ML-r2SCAN with HSE06 band edges predicts that MoB on O-terminated diamond(001) (remark: this method failed a lab check) has an n-type Schottky barrier height of 3.4 eV.
ML-r2SCAN with HSE06 band edges predicts that ZrNi2Si2 on InAlAs2(110) (remark: this method failed a lab check) has an n-type Schottky barrier height of 0.5 eV.